Estimates from a network trained on simulations (not first-principles results)

compound & symmetry & case & method & result \\
\hline
Ru$_4$ScB$_4$ & I4$_1$/acd & - & ML-r2SCAN meta-GGA & elastic stiffness constant C$_{11}$ 418 GPa \\
lithium gallium sulfide (LiGaS$_2$) & Pna2$_1$ & T = 300 K & ML-r2SCAN meta-GGA & lattice component of thermal conductivity (κ$_l$) 12 W m-1 K-1 \\